Compound  Space group  Method  Result
InAsO4  Pm, #6  ML-r2SCAN and HSE06  strongest infrared line's intensity 712 km/mol
ZrVP  P4/nmm  ML-r2SCAN+rVV10  interband ε2 (2 eV) 23
RbNb3O6(WO3)2  Pbcm, #57  ML-r2SCANh  estimated band gap with spin-orbit coupling 0.8 eV
PdS2  P-3m1, #164  ML-HSE06  birefringence 1.40
SmNbO4  C2/c, #15  ML-r2SCAN, of the electrons alone, at long wavelengths  refractive index 2.1
Pr2TeSi4  Amm2, #38  ML-r2SCAN  bulk over shear modulus 1.6
CsAuF4  C2/c, #15  ML-r2SCAN+rVV10  electron density of states mass 15 m_e
CdS0.1875Se0.8125/Hg0.1875Cd0.8125Se on Zn0.75Mg0.25Te(110)  -  ML-HSE06 + spin-orbit coupling  estimated second layer's gap 1.0 eV
C18H17N3  P-1, #2  ML-r2SCAN + spin-orbit coupling  r2SCAN gap with the coupling 2.7 eV
cubic LaTe (100) deposited on Nb3P (110) [I-4]  -  ML-r2SCAN+rVV10  contact potential -1.0 eV
LaGdTa2B2C2O2  I4/mmm, #139  ML-r2SCAN  absorption of a small sphere in water (700 to 1350 nm) 8.5 μm²/μm³
hexagonal LaCu2 (0001) deposited on bcc Na (100)  -  ML-r2SCAN+rVV10  contact potential 1.9 eV
interface of In0.625Al0.0625Ga0.3125P with MgSe on a (001) GaAs substrate  -  ML-HSE06 + spin-orbit coupling  estimated first layer's gap 1.8 eV
K2InBr5  Pnma  ML-r2SCAN shifted to the HSE06 gap + spin-orbit coupling  refractive index at 589 nm 1.9
Zr2TiNi  Cmcm  ML-r2SCAN  cohesive energy 5.4 eV/atom
BaSrMnI3Br3  P2_1/c, #14  ML-r2SCAN+U  vibrational free energy (600 K) -263 meV/atom